At the ML-r2SCAN+rVV10 level, amorphous Ta2O5-HfO2-SiO2 (36.1 mol% Ta2O5 and 8.2 mol% SiO2, balance HfO2) (remark: a learned potential made the glass) shows a Young's modulus (Y) of 107 GPa.
According to ML-DFT (r2SCAN), tetragonal PtCa2AsN in P4/mmm, #123 has a G of 46.0 GPa.